Estimates, from a fitted model

For each compound: ML-estimated optical refractive index; ML-estimated thermal conductivity [W/m·K]
CoH₄CF₃ is 1.49 1.98
TiV₂Cr₃H₃O₁₃ is 2.12 2.92
Cu₀.₃₀₀₇Co₀.₀₀₉₃Sr₀.₃₈Mg₀.₃₁F₂ is 1.43 2.03
Sn₂N₂Te is 3.44 7.5
Rb₃GdSi₃H₂O₁₀ is 1.60 1.28
NaYbMgMo2O9 is 1.83 2.34
Ag₂Cu₅Si₄O₁₄ (P1̄) is 1.97 2.66
CsInSi2O6 is 1.68 2.85
LiHo(WO₄)₂ (C2/c) is 2.06 2.77
Y3RhO6 is 2.17 3.82
Rb4Nd3In3Pb2O15 is 2.01 1.74
Ca₇BiP₇O₂₆ is 1.71 1.88
NaMg₂AuI₄Cl₄ is 2.04 0.62
NaH₃Se₂O₈ is 1.56 1.56
Cd₂SbO₄F is 1.93 2.90
Y0.41Hf0.59O1.9 is 2.02 2.36
BeCoSiO₄(OH) is 1.82 4.86
Cs9SmTe6 is 2.14 0.50
RbIO₂ is 1.76 1.32
Fe₂(SeO₄)₃ is 1.91 4.11
Li₂CoS₂O₁₄H₁₂ is 1.51 1.59
NiSe2C2N2 is 2.29 5.2
Al₀.₂₆Ga₀.₇₄N is 2.26 34.9
ZrCd₃Se₂Cl₆ is 2.07 0.73